Machine-learning estimates, not calculations

formula; symmetry; system; functional; result
ferroelectric orthorhombic hafnium(IV) oxide; -; Na_i-Ti_Hf associate; ML-predicted HSE; pairing energy (isolated defects minus complex) for (Ti_Hf-Na_i)^× from Ti_Hf′ + Na_i^• 0.64 eV
θ-aluminum(III) oxide; -; Ni_i-Mn_Al associate; ML-HSE; pairing energy (isolated defects minus complex) for Fermi energy at the conduction band edge 0.5 eV
rock-salt magnesium monoxide; -; Vac_O-Te_O associate; ML-predicted HSE; pairing energy (isolated defects minus complex) for neutral defects 0.76 eV
wurtzite zinc monoxide; -; Ti_Zn-S_O associate; ML-HSE; pairing energy (isolated defects minus complex) for Fermi energy at the conduction band edge -0.08 eV
tetragonal germanium(IV) oxide; -; Na_i-Sb_Ge associate; ML-estimated HSE; pairing energy (isolated defects minus complex) for Fermi energy at the valence band edge -0.36 eV
alpha-SnO; P4/nmm; Zr on Sn's site next to Zr on Sn's site; ML-predicted HSE; pairing energy (isolated defects minus complex) for neutral defects 0.08 eV
wurtzite aluminium nitride; P6_3mc, hexagonal; N_i-Ca_Al associate; ML-HSE; pairing energy (isolated defects minus complex) for neutral defects 2.25 eV
c-elemental silicon; -; Pt_Si-Pd_Si associate; estimated HSE; pairing energy (isolated defects minus complex) for (Pd_Si-Pt_Si)′′ from Pd_Si′ + Pt_Si′ 1.02 eV
zinc-blende gallium monoarsenide; -; In_Ga-Ge_Ga associate; ML-predicted HSE; pairing energy (isolated defects minus complex) for neutral defects 0 eV
zinc-blende carborundum; -; Ti_Si-Ag_Si associate; ML-predicted HSE; pairing energy (isolated defects minus complex) for neutral defects 0.07 eV
diamond (carbon); -; Se_C-Al_C associate; surrogate HSE; pairing energy (isolated defects minus complex) for (Al_C-Se_C)^× from Al_C′ + Se_C^• 1.04 eV
zinc-blende gallium(III) antimonide; -; Vac_Sb-Lu_Ga associate; ML-HSE; pairing energy (isolated defects minus complex) for neutral defects 0.73 eV
zinc-blende ZnS; F-43m; Y on Zn's site next to interstitial Cl; estimated HSE; pairing energy (isolated defects minus complex) for Fermi energy at the valence band edge -0.03 eV
cubic Y2O3; Ia-3; Ca on Y's site next to Li on Y's site; ML-predicted HSE; pairing energy (isolated defects minus complex) for (Ca_Y-Li_Y)′ from Ca_Y′ + Li_Y^× 0.6 eV
monoclinic gallium sesquioxide; -; Al_Ga-Ag_Ga associate; surrogate HSE; pairing energy (isolated defects minus complex) for (Ag_Ga-Al_Ga)′ from Ag_Ga′ + Al_Ga^× 0.09 eV
wurtzite gallium mononitride; -; Ta_Ga-Mg_Ga associate; ML-HSE; pairing energy (isolated defects minus complex) for (Mg_Ga-Ta_Ga)^• from Mg_Ga′ + Ta_Ga^•• 1.04 eV
cubic aluminium arsenide; -; Sr_Al-Ge_Al associate; surrogate HSE; pairing energy (isolated defects minus complex) for neutral defects 2.04 eV
boron nitride (BN); F-43m, cubic; Si_B-Mo_B associate; estimated HSE; pairing energy (isolated defects minus complex) for (Mo_B-Si_B)^•• from Mo_B^• + Si_B^• -0.55 eV
hexagonal La2O3; P-3m1; Sc on La's site next to interstitial Ni; ML-estimated HSE; pairing energy (isolated defects minus complex) for (Sc_La-Ni_i)′′ from Sc_La′ + Ni_i′ 0.52 eV
C-type scandium sesquioxide; -; Cu_i-Al_Sc associate; estimated HSE; pairing energy (isolated defects minus complex) for (Al_Sc-Cu_i)^• from Al_Sc^× + Cu_i^• 0.54 eV
2H-MoS2; P63/mmc; Mg on Mo's site next to Se on S's site; ML-predicted HSE; pairing energy (isolated defects minus complex) for (Mg_Mo-Se_S)′′′ from Mg_Mo′′′ + Se_S^× 0.01 eV
2H-tungsten(IV) sulfide; P6_3/mmc, hexagonal; Cl_i-Ca_W associate; ML-estimated HSE; pairing energy (isolated defects minus complex) for Fermi energy at mid-gap 1.67 eV
indium gallium zinc oxide (InGaZnO4); P2/m, monoclinic; Sn_Ga-Ge_Zn associate, ordered arrangement of the alloy atoms; estimated HSE; pairing energy (isolated defects minus complex) for (Ge_Zn-Sn_Ga)^••• from Ge_Zn^•• + Sn_Ga^• -0.7 eV
HfZrO4; Pc; Ga on Hf's site next to interstitial Be, an ordered alloy; surrogate HSE; pairing energy (isolated defects minus complex) for (Ga_Hf-Be_i)′ from Ga_Hf′ + Be_i^× 0.77 eV
2H-tungsten(IV) selenide; -; Li_i-Si_W associate; ML-predicted HSE; pairing energy (isolated defects minus complex) for (Si_W-Li_i)′ from Si_W′′ + Li_i^• 1.02 eV
monoclinic ZrO2; P21/c; Ge on Zr's site next to Mo on Zr's site; ML-estimated HSE; pairing energy (isolated defects minus complex) for Fermi energy at the conduction band edge -0.26 eV
hafnium(IV) silicate (HfSiO4); I4_1/amd, tetragonal; C_Si-B_Si associate; ML-estimated HSE; pairing energy (isolated defects minus complex) for (B_Si-C_Si)′ from B_Si′ + C_Si^× 0.12 eV
zinc-blende indium monophosphide; F-43m, cubic; Vac_In-As_In associate; ML-predicted HSE; pairing energy (isolated defects minus complex) for (As_In-Vac_In)^× from As_In^• + Vac_In′ 1.37 eV
diamond-cubic germanium; -; In_Ge-F_Ge associate; surrogate HSE; pairing energy (isolated defects minus complex) for Fermi energy at mid-gap 1.52 eV
c-diindium trioxide; -; Vac_O-Ca_In associate; surrogate HSE; pairing energy (isolated defects minus complex) for Fermi level at the host's own trapped hole's level 0.28 eV
low quartz (silicon(IV) oxide); -; F_i-Vac_O associate; surrogate HSE; pairing energy (isolated defects minus complex) for Fermi energy at the conduction band edge 0.45 eV
calcium difluoride (CaF2); Fm-3m, cubic; Sn_Ca-Ni_Ca associate; ML-HSE; pairing energy (isolated defects minus complex) for (Ni_Ca-Sn_Ca)′′ from Ni_Ca′′ + Sn_Ca^× 0.92 eV